| formula | theory | remark | work of separation [J m-2] |
|---|---|---|---|
| CrF3 bilayer | ML-r²SCAN+rVV10 | this method failed a lab check | 0.331 |
| bilayer PdPS | ML-r²SCAN+rVV10 | this method failed a lab check | 0.440 |
| Pt2GeTe4 bilayer | ML-r²SCAN+rVV10 | this method failed a lab check | 0.467 |
| Ta2S bilayer | ML-r²SCAN+rVV10 | this method failed a lab check | 0.622 |
| SnP2S6 bilayer | ML-r²SCAN+rVV10 | this method failed a lab check | 0.245 |
| Sb2PS2 bilayer | ML-r²SCAN+rVV10 | this method failed a lab check | 0.344 |
| IrNiS4 bilayer | ML-r²SCAN+rVV10 | this method failed a lab check | 0.647 |
| Nb3GeSe6 bilayer | ML-r²SCAN+rVV10 | this method failed a lab check | 0.372 |
| SnGe2S6 bilayer | ML-r²SCAN+rVV10 | this method failed a lab check | 0.254 |
| ScCrO3 bilayer | ML-r²SCAN+rVV10 | this method failed a lab check | 0.400 |
| MnSe2 bilayer | ML-r²SCAN+rVV10 | this method failed a lab check | 0.316 |
| MnBi2Te4 bilayer | ML-r²SCAN+rVV10 | this method failed a lab check | 0.301 |
| bilayer NiS2 | ML-r²SCAN+rVV10 | this method failed a lab check | 0.448 |
| bilayer SnSe | ML-r²SCAN+rVV10 | this method failed a lab check | 0.494 |
| bilayer PbS | ML-r²SCAN+rVV10 | this method failed a lab check | 0.388 |
| Ca3Cu2O4Br2 bilayer | ML-r²SCAN+rVV10 | this method failed a lab check | 0.301 |
| bilayer Th5As2S4 | ML-r²SCAN+rVV10 | this method failed a lab check | 0.352 |
| AgTe bilayer | ML-r²SCAN+rVV10 | this method failed a lab check | 0.366 |
| Nb2PdTe6 bilayer | ML-r²SCAN+rVV10 | this method failed a lab check | 0.360 |
| TaSe2I2 bilayer | ML-r²SCAN+rVV10 | this method failed a lab check | 0.233 |
| bilayer TiOCl | ML-r²SCAN+rVV10 | this method failed a lab check | 0.223 |
| CrSbSe4 bilayer | ML-r²SCAN+rVV10 | this method failed a lab check | 0.304 |
| InSiSe3 bilayer | ML-r²SCAN+rVV10 | this method failed a lab check | 0.251 |
| NiC4N2H8O4 bilayer | ML-r²SCAN+rVV10 | this method failed a lab check | 0.549 |
| CrPSe3 bilayer | ML-r²SCAN+rVV10 | this method failed a lab check | 0.287 |
| Nb2Te6Se bilayer | ML-r²SCAN+rVV10 | this method failed a lab check | 0.339 |
| NbFeTe2 bilayer | ML-r²SCAN+rVV10 | this method failed a lab check | 0.356 |
| bilayer SnBi2S4 | ML-r²SCAN+rVV10 | this method failed a lab check | 0.280 |
| GaSeTe bilayer | ML-r²SCAN+rVV10 | this method failed a lab check | 0.277 |
| MnS2 bilayer | ML-r²SCAN+rVV10 | this method failed a lab check | 0.301 |
| PdSeS bilayer | ML-r²SCAN+rVV10 | this method failed a lab check | 0.413 |
| GaOCl bilayer | ML-r²SCAN+rVV10 | this method failed a lab check | 0.213 |